Estimates for ideal, clean interfaces

face-centered cubic Au (110)/hexagonal VB2 (10-11) interface / ML-r2SCAN+rVV10 / work of separation 2.61 J/m²